Learned estimates of DFT results for known or invented materials (not calculations):

With ML-r2SCAN+rVV10 with HSE06 band edges, we obtain for a film of cubic CoSi₂(110) on hexagonal BaAl₂O₄(0001) (remark: this method failed a lab check) a φ_Bn of 1.98 eV.